crystal	symmetry	method	high-frequency dielectric constant
orthorhombic AlSr2Li5P4	Cmmm	ML-r2SCAN meta-GGA	6.73